Estimated by a model fitted to DFT

ML-r²SCAN+rVV10 predicts that F-43m CdS(110) on I-42d CdSnAs2(110) has a work of separation (WoS) of 1.13 J m⁻².

ML-r²SCAN+rVV10 gives rhombohedral BaTiO3(11-20) with a Tl2PtCl6(110) overlayer a work of separation (WoS) of 0.4 J m⁻².

ML-r²SCAN+rVV10 gives ScAl3(111) with a NbGe2(0001) overlayer a work of separation (WoS) of 3.03 J m⁻².

ML-r²SCAN+rVV10 gives ZnTiO3(10-14) with a Mo2GaC(10-10) overlayer (remark: this method failed a lab check: work of separation) a work of separation (WoS) of 0.76 J m⁻².

ML-r²SCAN+rVV10 predicts that a Pb(001) coating on V2C(111) (ζ-Fe2N type) (remark: this method has passed no lab check, and failed one on pairs that react) has an interfacial cleavage energy of 1.97 J m⁻².

ML-r²SCAN+rVV10 gives InGaP2(112) [zincblende (110)] with a Si(110) overlayer a work of separation (WoS) of 2.47 J m⁻².

ML-r²SCAN+rVV10 predicts that Pnma Ca2Si(001) on Ama2 Sr2SnS4(010) has a work of separation (WoS) of 1.48 J m⁻².

ML-r²SCAN+rVV10 gives Cs2HgO2(110) with a WP2(021) overlayer (remark: this method failed a lab check: work of separation) a work of separation (WoS) of 0.49 J m⁻².

ML-r²SCAN+rVV10 predicts that MgAu(110) with a ZrTe(10-11) overlayer has a work of separation (WoS) of 1.84 J m⁻².

ML-r²SCAN+rVV10 predicts that Fm-3m CaF2(110) on R-3m Bi2Te3(0001) has a work of separation (WoS) of 0.26 J m⁻².

ML-r²SCAN+rVV10 gives PdP2O6(210) with a Sb2Te3(0001) overlayer a work of separation (WoS) of 0.6 J m⁻².

ML-r²SCAN+rVV10 predicts that AuSn(10-11) with a NbRu(101) overlayer has a work of separation (WoS) of 3.06 J m⁻².